Approximate values: calculated results with some random noise added.

Entry for a pair made of substitutional sulfur and substitutional sulfur in C (carbon) (#227): approximate HSE06 binding energy of the complex (> 0 is attractive) for neutral pair from neutral constituents = about 1.9 eV.
The approximate r2SCAN prediction for the migration barrier in the (0 0 1) plane of N migration by the interstitial mechanism in TiO2 (I41/amd, anatase, charge -1) is about 2.2 eV.
Using approximate HSE06, we find that the metastable ε(0/-1) − Ev for a pair made of substitutional carbon on the nitrogen site and substitutional cadmium on the gallium site in wurtzite gallium mononitride (#186) is about 0.62 eV.
Modelling cadmium incorporated on aluminum, gallium or indium sites at the interface between In0.5Al0.5As and the In0.5Ga0.5As(001) substrate (impurity sheet density 1.44×10¹⁴ cm⁻²) with approximate r2SCAN, one finds that the energy difference ΔE when replacing In in the fourth In0.5Ga0.5As atomic layer, measured from the main interface site is about 0.12 eV.
The approximate r2SCAN prediction for the vacancy–solute binding energy (positive values indicate attraction) of Ti migration by the vacancy mechanism in Ir (Fm-3m, fcc, on Ir's site, paired with a vacancy of Ir) is about -0.25 eV.
We consider InSe(0001) [P63/mmc] on top of K2MgH4(001) [I4/mmm], for which the approximate r²SCAN+rVV10 with HSE06 band edges Ec(InSe) - Ec(K2MgH4) is -4.3 eV.
System: In substituting for Si in plane 4 (site 1, 4 Si neighbors) at the a-Ti0.50Si0.50/Si interface, sample 11; functional: approximate HSE06 (Ansatz, unrelaxed); impurity segregation energy from the bulk: -1.08 eV.
The entry for Sn substituting for Ge or Si at the Si0.5Ge0.5/Si(111) heterointerface (impurity sheet density 1.95×10¹⁴ cm⁻²) (remark: the alloy is an ordered stand-in) records the approximate HSE06 energy change on moving the impurity from the main interface site to a substitutional site in the first silicon atomic layer as about 0.0 eV.
Result for a Hf0.7Ge0.3O1.45N0.36 gate dielectric on 4H-SiC (remark: a learned potential made the glass), approximate r²SCAN with hybrid band edges level, valence band discontinuity (barrier for holes): about 1.28 eV.
For InGaP2(100) [P-4m2] [zincblende (110)] on top of AgAlSe2(101) [I-42d], the Ev(InGaP2) - Ev(AgAlSe2) at the approximate r²SCAN+rVV10 with HSE06 band edges level of theory is 0.37 eV.
Approximate HSE06 | Sn on Ga's site next to W on In's site in InGaZnO4 (P2/m, an ordered alloy) (remark: Sn_Ga–W_In(+2) can rearrange into a lower defect) | binding energy of the complex (> 0 is attractive) for neutral pair from neutral constituents | about -0.2 eV
Method: approximate r2SCAN; property: bulk-to-interface segregation energy ΔE_seg (Si0.5Ge0.5 bulk reference); structure: Li in an interfacial interstitial site of the Si0.5Ge0.5/Ge(001) heterostructure (impurity sheet density 0.78×10¹⁴ cm⁻²) (remark: the alloy is an ordered stand-in); value: about 0.13 eV.
Going by approximate HSE06, the migration barrier in the (0 0 1) plane for migration of the tungsten interstitial in tetragonal tin(II) oxide (+3 charge state, unpaired electrons: 1) (remark: r2SCAN's barrier changed by +0.41 eV from the smaller supercell to the larger, so it may not be converged in the cell's size) should be about 2.24 eV.
